At the ML-RPBE level, a rhombohedral Hf3Fe8Si(0001) slab (space group R3m) shows a DFT (RPBE) adsorption energy for H* of -0.6 eV.

According to an ML model of the study of adsorption in HSE06 (starting from r2SCAN's structures), the (001) surface of AgFe40Mn7 (space group Cm) has a DFT-HSE06 adsorption energy of atomic hydrogen of -0.6 eV.

At the ML-DFT (r2SCAN) level, a rhombohedral Ti3Sc5N8(01-12) slab (space group R-3m) shows a meta-GGA (r2SCAN) adsorption energy for *O of -0.1 eV.

At the ML model of the study of adsorption in HSE06+D4 (starting from r2SCAN's structures) level, a monoclinic KTaSb2O6(11-1) slab (space group Pc) shows an adsorption energy E_ads of H2O calculated using HSE06 with the D4 dispersion correction of -1.0 eV.

At the ML-RPBE level, a cubic Lu2IrAg(331) slab (space group Fm-3m) shows a DFT (RPBE) adsorption energy for H* of -0.5 eV.

At the ML-RPBE level, a tetragonal Mg3TaIr4(001) slab (space group P4/mmm) shows a ΔE_OH* (RPBE) of -0.9 eV.

At the ML model of the study of adsorption in HSE06+D4 (starting from r2SCAN's structures) level, a triclinic KOsBeH7(10-1) slab (space group P-1) shows an E_ads(H) from HSE06+D4 of 1.0 eV.

At the ML-DFT (r2SCAN) level, the (10-1) surface plane of monoclinic strontium gallate (SrGa2O4) (space group P2_1) shows a DFT-r2SCAN H2O adsorption energy of -1.2 eV.